Estimates for ideal, clean interfaces

GdSb(100) deposited on ZnTe(100) was studied in ML-r2SCAN+rVV10 (remark: this method failed a lab check: work of separation), where its work of separation equals 0.99 J m-2.

Within ML-r2SCAN+rVV10, Zr3Al3C5(0001) deposited on Pd13Te3(111) is found to have a work of separation of 3.57 J m-2.

Within ML-r2SCAN+rVV10, Pbam PbZrO3(001) on Pm-3m ScF3(100) is found to have a work of separation of 1.22 J m-2.

Within ML-r2SCAN+rVV10, hexagonal Co(10-11) deposited on DyH2(110) is found to have a work of separation of 2.24 J m-2.

Within ML-r2SCAN+rVV10, PtSi(011) deposited on trigonal La2O3(0001) (remark: this method failed a lab check: work of separation) is found to have a work of separation of 1.72 J m-2.

P21/c As2S3(010) on Fm-3m Rb2O(111) was studied in ML-r2SCAN+rVV10, where its work of separation equals 0.42 J m-2.

Fddd TiSi2(010) on I222 Ag2BaSnSe4(010) was studied in ML-r2SCAN+rVV10 (remark: this method failed a lab check: work of separation), where its work of separation equals 1.17 J m-2.

Within ML-r2SCAN+rVV10, TiW(110) [bcc (110)] deposited on LaGaO3(100) (remark: this method failed a lab check: work of separation) is found to have a work of separation of 2.87 J m-2.

Li2Te(110) deposited on YAlO3(001) was studied in ML-r2SCAN+rVV10, where its work of separation equals 0.8 J m-2.

Within ML-r2SCAN+rVV10, Au(111) deposited on Zr(10-10) is found to have a work of separation of 3.8 J m-2.

Within ML-r2SCAN+rVV10, Pt2Si3(0001) deposited on Ta2Se3(10-1) is found to have a work of separation of 0.85 J m-2.

Within ML-r2SCAN+rVV10, CdTe(100) deposited on ε-GaSe(0001) is found to have a work of separation of 0.23 J m-2.